| Formula | Symmetry | System | Theory | Remark | Formation energy for E_F in the middle of the band gap [eV] |
|---|---|---|---|---|---|
| monoclinic Sr2CaCrO6 | No. 14 | strontium-on-calcium antisite defect (SrCa), under the most favorable growth conditions for the defect | ML-r2SCAN with HSE06 band edges | further charges may be stable | 0.6 |